Output of a DFT surrogate for materials that may not exist:

At the ML-r²SCAN with HSE06 band edges level, a Si-on-O substitution (Si_O) in C₁₆H₁₁NO₃ (P-1) (at the defect's most favorable μ limit) (remark: further charges may be stable) shows a defect formation energy E^f for a mid-gap Fermi level of 4.56 eV.
At the ML model of the study of a defect (r²SCAN+rVV10, against HSE06's band edges) level, an Al-on-H substitution (Al_H) in Y(SH)S (P2₁/m) (remark: further charges may be stable) shows a mid-gap defect formation energy in the most favourable chemical-potential limit of 2.38 eV.
According to ML-r²SCAN with HSE06 band edges, a Sr-on-Ag substitution (Sr_Ag) in Ag₂CdMg₃Ga₂S₈ (P1) (at the defect's most favorable μ limit) (remark: further charges may be stable) has a defect formation energy E^f for a mid-gap Fermi level of 1.25 eV.
According to ML-r²SCAN with HSE06 band edges, a missing O atom (v_O) in Lu₆Ta₂WS₃O₁₄ (P-1) (at the defect's most favorable μ limit) (remark: further charges may be stable) has a defect formation energy E^f for a mid-gap Fermi level of 1.17 eV.
According to an ML model of the study of a defect (r²SCAN+rVV10, against HSE06's band edges), a C-on-P substitution (C_P) in Mg₃P₂ (magnesium phosphide) (P-3m1) (remark: further charges may be stable) has a mid-gap defect formation energy in the most favourable chemical-potential limit of 1.37 eV.
According to an ML model of the study of a defect (r²SCAN+rVV10, against HSE06's band edges), interstitial H (Hᵢ) in Rh₂SiSe₅ (P-1) (remark: further charges may be stable) has a mid-gap defect formation energy in the most favourable chemical-potential limit of 1.29 eV.
At the ML-r²SCAN with HSE06 band edges level, interstitial H (Hᵢ) in Ag₂Al₂TeS₃ (C2) (at the defect's most favorable μ limit) (remark: further charges may be stable) shows a defect formation energy E^f for a mid-gap Fermi level of 1.57 eV.
According to ML-r²SCAN+rVV10 with HSE06 band edges, interstitial H (Hᵢ) in TeSe₅ (C2) (at the defect's most favorable μ limit) (remark: further charges may be stable) has a defect formation energy E^f for a mid-gap Fermi level of 1.58 eV.
According to ML-r²SCAN with HSE06 band edges, Ni on F's site in BaF2 (Fm-3m) (in the growth that favours it most) (remark: further charges may be stable) has a defect formation energy E^f for a mid-gap Fermi level of 2.37 eV.
At the ML-r²SCAN+rVV10 with HSE06 band edges level, a Hg-on-Be antisite defect (Hg_Be) in BeHg₃S₄ (P-43m) (at the defect's most favorable μ limit) (remark: further charges may be stable) shows a defect formation energy E^f for a mid-gap Fermi level of 0.06 eV.
At the ML model of the study of a defect (r²SCAN+rVV10, against HSE06's band edges, with one trapped carrier's self-interaction removed) level, a P-on-Se substitution (P_Se) in Cd₄Te₃Se (Pmm2) (remark: further charges may be stable) shows a mid-gap defect formation energy in the most favourable chemical-potential limit of 0.56 eV.
At the ML-r²SCAN with HSE06 band edges level, a Li-on-Zn substitution (Li_Zn) in MgZn₄O₅ (P3m1) (at the defect's most favorable μ limit) (remark: further charges may be stable) shows a defect formation energy E^f for a mid-gap Fermi level of 0.61 eV.
At the ML-r²SCAN with HSE06 band edges level, a missing O atom (v_O) in SnTiO₄ (P2/c) (at the defect's most favorable μ limit) (remark: further charges may be stable) shows a defect formation energy E^f for a mid-gap Fermi level of 0.16 eV.
According to ML-r²SCAN with HSE06 band edges, a Nb-on-Hf substitution (Nb_Hf) in Hf₂ON₂ (P1) (at the defect's most favorable μ limit) (remark: further charges may be stable) has a defect formation energy E^f for a mid-gap Fermi level of 0.64 eV.
According to an ML model of the study of a defect (r²SCAN+rVV10, against HSE06's band edges), interstitial Li in BeAl2O4 (Fd-3m) (remark: further charges may be stable) has a mid-gap defect formation energy in the most favourable chemical-potential limit of 1.28 eV.
At the ML-r²SCAN with HSE06 band edges level, a N-on-O substitution (N_O) in Sr₆YRh(BO₃)₆ (R-3) (at the defect's most favorable μ limit) (remark: further charges may be stable) shows a defect formation energy E^f for a mid-gap Fermi level of 3.40 eV.
At the ML-r²SCAN with HSE06 band edges level, an O-on-Ge antisite defect (O_Ge) in GeO₂ (germanium dioxide) (Cc) (at the defect's most favorable μ limit) (remark: further charges may be stable) shows a defect formation energy E^f for a mid-gap Fermi level of 6.25 eV.
At the ML-r²SCAN with HSE06 band edges level, a Br-on-O substitution (Br_O) in CaSi₄O₉ (P-6c2) (at the defect's most favorable μ limit) (remark: further charges may be stable) shows a defect formation energy E^f for a mid-gap Fermi level of 2.58 eV.
According to ML-r²SCAN with HSE06 band edges, interstitial Ba (Baᵢ) in BiAsO₄ (bismuth arsenate) (P2₁/c) (at the defect's most favorable μ limit) (remark: further charges may be stable) has a defect formation energy E^f for a mid-gap Fermi level of 4.06 eV.
At the ML-r²SCAN with HSE06 band edges level, a Co-on-Be substitution (Co_Be) in β-beryllium oxide (at the defect's most favorable μ limit) (remark: further charges may be stable) shows a defect formation energy E^f for a mid-gap Fermi level of 1.73 eV.
According to an ML model of the study of a defect (r²SCAN, against HSE06's band edges), interstitial H (Hᵢ) in MgAl₂GeN₄ (I-42m) (remark: further charges may be stable) has a mid-gap defect formation energy in the most favourable chemical-potential limit of 1.59 eV.
At the ML-r²SCAN with HSE06 band edges level, interstitial H (Hᵢ) in HfSnO₄ (Cmmm) (at the defect's most favorable μ limit) (remark: further charges may be stable) shows a defect formation energy E^f for a mid-gap Fermi level of 0.08 eV.
According to ML-r²SCAN with HSE06 band edges, Mg on Al's site in Ca4Al2Si2O11 (C2) (in the growth that favours it most) (remark: further charges may be stable) has a defect formation energy E^f for a mid-gap Fermi level of -0.65 eV.
According to ML-r²SCAN+rVV10 with HSE06 band edges, Li on La's site in K2Ba27La7PuS40 (C2/c) (in the growth that favours it most) (remark: further charges may be stable) has a defect formation energy E^f for a mid-gap Fermi level of 1.20 eV.
According to an ML model of the study of a defect (r²SCAN+rVV10, against HSE06's band edges, with one trapped carrier's self-interaction removed), Na on Cd's site in CdSe (F-43m) (remark: further charges may be stable) has a mid-gap defect formation energy in the most favourable chemical-potential limit of 0.66 eV.
At the ML-r²SCAN with HSE06 band edges level, a missing H atom (v_H) in H₂S (hydrogen sulfide) (Pn-3m) (at the defect's most favorable μ limit) (remark: further charges may be stable) shows a defect formation energy E^f for a mid-gap Fermi level of 0.84 eV.
At the ML-r²SCAN with HSE06 band edges level, Li vacancy in Li2HgGeSeS3 (Cm) (in the growth that favours it most) (remark: further charges may be stable) shows a defect formation energy E^f for a mid-gap Fermi level of 0.59 eV.
According to ML-r²SCAN with HSE06 band edges, a Nd-on-Ba substitution (Nd_Ba) in BaAl₄O₇ (Pmn2₁) (at the defect's most favorable μ limit) (remark: further charges may be stable) has a defect formation energy E^f for a mid-gap Fermi level of -0.32 eV.
According to ML-r²SCAN with HSE06 band edges, Si on P's site in GaP (P63mc) (in the growth that favours it most) (remark: further charges may be stable) has a defect formation energy E^f for a mid-gap Fermi level of 0.33 eV.
At the ML model of the study of a defect (r²SCAN, against HSE06's band edges) level, a Na-on-Li substitution (Na_Li) in Bi₂LiO₅ (Pbca) (remark: further charges may be stable) shows a mid-gap defect formation energy in the most favourable chemical-potential limit of 0.24 eV.
According to ML-r²SCAN+rVV10 with HSE06 band edges, a Sr-on-Ag substitution (Sr_Ag) in AgInGeTe₄ (I-4) (at the defect's most favorable μ limit) (remark: further charges may be stable) has a defect formation energy E^f for a mid-gap Fermi level of 1.77 eV.
At the ML-r²SCAN with HSE06 band edges level, F on O's site in Ca2(Se2O5)(SeO3) (P-1) (in the growth that favours it most) (remark: further charges may be stable) shows a defect formation energy E^f for a mid-gap Fermi level of 1.35 eV.